Estimated by a model fitted to DFT

When Ta-terminated ε-Fe2N-type Ta<sub>2</sub>N(10−11) covered by Ir(001) is calculated with surrogate r2SCAN+rVV10 (remark: this method has passed no lab check, and failed one on pairs that react), the work of separation is 6.15 J/m².
We ran surrogate r2SCAN+rVV10 on the CrB-type NiB(010)/tetragonal CdGeAs<sub>2</sub>(100) interface (remark: this method failed a lab check: work of separation) and found that its work of separation is 1.41 J/m².
When the monoclinic Cu<sub>6</sub>Sn<sub>5</sub>(110)/cubic TiIr<sub>3</sub>(110) interface is calculated with surrogate r2SCAN+rVV10, the work of separation is 3.95 J/m².
When Pbcm CaNb2O4(010) on Fddd Ag2SeO4(001) is calculated with surrogate r2SCAN+rVV10, the work of separation is 1.38 J/m².
We ran surrogate r2SCAN+rVV10 on the orthorhombic SrSn(010)/D0a Cu<sub>3</sub>Al(001) interface and found that its work of separation is 1.33 J/m².
When the Cu3Au-type NbIr<sub>3</sub>(110)/tetragonal HfH<sub>2</sub>(112) interface is calculated with surrogate r2SCAN+rVV10, the work of separation is 4.08 J/m².
When I4mm Pb2ZrTiO6(100) [perovskite (110)] on Fm-3m LiF(100) is calculated with surrogate r2SCAN+rVV10, the work of separation is 0.5 J/m².
When the cubic Fe(110)/orthorhombic Sc<sub>2</sub>S<sub>3</sub>(001) interface is calculated with surrogate r2SCAN+rVV10 (remark: this method failed a lab check: work of separation), the work of separation is 1.57 J/m².
We ran surrogate r2SCAN+rVV10 on monoclinic tungsten trioxide-type WO<sub>3</sub>(−101) covered by Zn(0001) (remark: this method failed a lab check: a work of adhesion's change between two substrates) and found that its work of separation is 0.68 J/m².
When the tetragonal Ti<sub>5</sub>Te<sub>4</sub>(110)/body-centered cubic V(100) interface is calculated with surrogate r2SCAN+rVV10, the work of separation is 2.26 J/m².
We ran surrogate r2SCAN+rVV10 on the tetragonal Ta<sub>2</sub>B(211)/CrB-type TaB(001) interface and found that its work of separation is 5.41 J/m².
We ran surrogate r2SCAN+rVV10 on the α-Co<sub>2</sub>Si(100)/orthorhombic Ti<sub>3</sub>B<sub>4</sub>(001) interface and found that its work of separation is 5.6 J/m².
When the cubic ThN(100)/cubic Li<sub>2</sub>Te(110) interface is calculated with surrogate r2SCAN+rVV10 (remark: this method failed a lab check: work of separation), the work of separation is 0.7 J/m².
We ran surrogate r2SCAN+rVV10 on the pyrochlore Bi<sub>2</sub>Ru<sub>2</sub>O<sub>7</sub>(110)/cubic YZn(110) interface and found that its work of separation is 4.36 J/m².
When Pnma Sb2Se3(100) on Pca21 CoAsS(120) is calculated with surrogate r2SCAN+rVV10, the work of separation is 0.62 J/m².
When the hexagonal WC(10-10)/orthorhombic LaInO<sub>3</sub>(001) interface is calculated with surrogate r2SCAN+rVV10 (remark: this method failed a lab check: work of separation), the work of separation is 1.69 J/m².
We ran surrogate r2SCAN+rVV10 on the cubic YbHg(111)/rhombohedral RbDyO<sub>2</sub>(0001) interface (remark: this method failed a lab check: work of separation) and found that its work of separation is 0.47 J/m².
When the body-centered cubic Li(100)/tetragonal BiOCl(001) interface is calculated with surrogate r2SCAN+rVV10 (remark: this method failed a lab check: work of separation), the work of separation is 0.78 J/m².
When the hexagonal NbB<sub>2</sub>(10-11)/hexagonal WB<sub>2</sub>(0001) interface is calculated with surrogate r2SCAN+rVV10, the work of separation is 4.71 J/m².
When the tetragonal CrO<sub>2</sub>(110)/tetragonal Bi<sub>2</sub>O<sub>2</sub>Se(101) interface is calculated with surrogate r2SCAN+rVV10 (remark: this method failed a lab check: work of separation), the work of separation is 0.79 J/m².
When the cubic ScPt<sub>3</sub>(111)/hexagonal WSe<sub>2</sub>(0001) interface is calculated with surrogate r2SCAN+rVV10 (remark: this method failed a lab check: work of separation), the work of separation is 1.16 J/m².
When the cubic TaC(100)/cubic HfRu(110) interface is calculated with surrogate r2SCAN+rVV10, the work of separation is 3.44 J/m².
When the hexagonal SrPd<sub>5</sub>(10-10)/matlockite-type PbBrF(001) interface is calculated with surrogate r2SCAN+rVV10 (remark: this method failed a lab check: work of separation), the work of separation is 0.8 J/m².
When the rutile-type RuO<sub>2</sub>(100)/hexagonal Pt<sub>2</sub>Ge(10-10) interface is calculated with surrogate r2SCAN+rVV10, the work of separation is 1.7 J/m².
We ran surrogate r2SCAN+rVV10 on the cubic Laves phase YNi<sub>2</sub>(110)/quartz-type AlAsO<sub>4</sub>(01-12) interface (remark: this method failed a lab check: work of separation) and found that its work of separation is 3.08 J/m².
When the tetragonal Ta<sub>2</sub>B(101)/anti-ThCr2Si2-type Gd<sub>2</sub>BiO<sub>2</sub>(101) interface is calculated with surrogate r2SCAN+rVV10, the work of separation is 2.57 J/m².
When the D88 Ti<sub>5</sub>Si<sub>3</sub>(10-10)/simple cubic Po(100) interface is calculated with surrogate r2SCAN+rVV10, the work of separation is 2.49 J/m².
When the orthorhombic perovskite SrNbO<sub>3</sub>(010)/orthorhombic OsP<sub>2</sub>(101) interface is calculated with surrogate r2SCAN+rVV10 (remark: this method failed a lab check: work of separation), the work of separation is 2.23 J/m².
When the tetragonal CoPt(001)/β-Co(110) interface is calculated with surrogate r2SCAN+rVV10, the work of separation is 4.29 J/m².
When the orthorhombic K<sub>2</sub>S<sub>3</sub>(010)/cubic PrN(100) interface is calculated with surrogate r2SCAN+rVV10, the work of separation is 0.9 J/m².
When the antifluorite Ir<sub>2</sub>P(100)/orthorhombic InSbS<sub>3</sub>(001) interface is calculated with surrogate r2SCAN+rVV10 (remark: this method failed a lab check: work of separation), the work of separation is 2.29 J/m².
We ran surrogate r2SCAN+rVV10 on the cubic NbO(100)/cubic Laves phase PrMg<sub>2</sub>(110) interface and found that its work of separation is 2.47 J/m².